Properties predicted by machine learning for possibly hypothetical materials:

ML-r2SCAN+rVV10 with HSE06 band edges run on film of TbMg(110) [Pm-3m] on ZnSe(110) [F-43m] (remark: this method failed a lab check; 4f levels left out) finished: n-type barrier height = 0.4 eV
ML-r2SCAN+rVV10 with HSE06 band edges run on P42/n Hf3Ge(100) on Cmcm InVO4(001) (remark: this method failed a lab check) finished: n-type barrier height = 0.7 eV